Q: What does ML-r2SCAN give for CaHf2SnS6 in Pmc21 (remark: without LO-TO splitting)?
A: The highest-frequency Γ mode without LO–TO splitting is 369 1/cm.

Task: estimate the ML-r2SCAN result for LiBe(NH3)2(BH4)3 in P63/m (remark: without LO-TO splitting).
Answer: highest-frequency Γ mode without LO–TO splitting 3486 1/cm

Task: estimate the ML-HSE06+D3 result for Fe2AsP in R3m (remark: without LO-TO splitting).
Answer: highest-frequency Γ mode without LO–TO splitting 426 1/cm

Task: estimate the ML-r2SCAN+rVV10 result for Fr2HgPo2 in C2/m (remark: without LO-TO splitting).
Answer: highest-frequency Γ mode without LO–TO splitting 185 1/cm

Task: estimate the ML-r2SCAN result for BaCo2Ge2 in I4/mmm (remark: without LO-TO splitting).
Answer: highest-frequency Γ mode without LO–TO splitting 272 1/cm

Q: What does ML-r2SCAN+rVV10 give for Pb8Se9 in R-3m (remark: without LO-TO splitting)?
A: The highest-frequency Γ mode without LO–TO splitting is 155 1/cm.

Task: estimate the ML-r2SCAN result for Ti4Bi2N in I4/mmm (remark: without LO-TO splitting).
Answer: highest-frequency Γ mode without LO–TO splitting 513 1/cm

Task: estimate the ML-r2SCAN result for Mg6Sn2Ge in P2/m (remark: without LO-TO splitting).
Answer: highest-frequency Γ mode without LO–TO splitting 276 1/cm

Q: What does ML-r2SCAN give for BaMnP2Se8 in P-3 (remark: without LO-TO splitting)?
A: The highest-frequency Γ mode without LO–TO splitting is 461 1/cm.

Q: What does ML-r2SCAN give for Ag2PO2(AsO4) in P-1 (remark: without LO-TO splitting)?
A: The highest-frequency Γ mode without LO–TO splitting is 1098 1/cm.

Task: estimate the ML-r2SCAN+rVV10 result for TaCu2Si3Te4Ru2 in Amm2 (remark: without LO-TO splitting).
Answer: highest-frequency Γ mode without LO–TO splitting 427 1/cm

Q: What does ML-r2SCAN give for Zr2Si2SbTe in P4/nmm (remark: without LO-TO splitting)?
A: The highest-frequency Γ mode without LO–TO splitting is 337 1/cm.

Q: What does ML-r2SCAN give for Zn4Ga4Co3Rh4C in F-43m (remark: without LO-TO splitting)?
A: The highest-frequency Γ mode without LO–TO splitting is 448 1/cm.

Q: What does ML-r2SCAN+U give for V4Mo2IrPd3O22 in Cm (remark: without LO-TO splitting)?
A: The highest-frequency Γ mode without LO–TO splitting is 915 1/cm.

Task: estimate the ML-r2SCAN result for TlBiW2O8 in I-4 (remark: without LO-TO splitting).
Answer: highest-frequency Γ mode without LO–TO splitting 905 1/cm

Q: What does ML-HSEsol give for CaMg5P4 in Pmma (remark: without LO-TO splitting)?
A: The highest-frequency Γ mode without LO–TO splitting is 394 1/cm.

Q: What does ML-r2SCAN give for Ta2BSe2 in I41md (remark: without LO-TO splitting)?
A: The highest-frequency Γ mode without LO–TO splitting is 686 1/cm.

Q: What does ML-r2SCAN give for Zn2(SeO3)F2 in Pnma (remark: without LO-TO splitting)?
A: The highest-frequency Γ mode without LO–TO splitting is 818 1/cm.

Q: What does ML-r2SCAN+rVV10 give for Sr4Al3Sb3As2 in C2 (remark: without LO-TO splitting)?
A: The highest-frequency Γ mode without LO–TO splitting is 350 1/cm.

Task: estimate the ML-r2SCAN+rVV10 result for CuP2F in P4mm (remark: without LO-TO splitting).
Answer: highest-frequency Γ mode without LO–TO splitting 535 1/cm

Q: What does ML-r2SCAN give for La2Ga3Se4S3 in P-1 (remark: without LO-TO splitting)?
A: The highest-frequency Γ mode without LO–TO splitting is 362 1/cm.

Task: estimate the ML-HSE06 result for SmTiO3H in C2/m (remark: without LO-TO splitting).
Answer: highest-frequency Γ mode without LO–TO splitting 2598 1/cm

Task: estimate the ML-r2SCAN result for Ba8Mg7ZnCo8N16 in C2/m (remark: without LO-TO splitting).
Answer: highest-frequency Γ mode without LO–TO splitting 745 1/cm

Task: estimate the ML-r2SCAN result for In3Cu4BSe8 in C2/c (remark: without LO-TO splitting).
Answer: highest-frequency Γ mode without LO–TO splitting 623 1/cm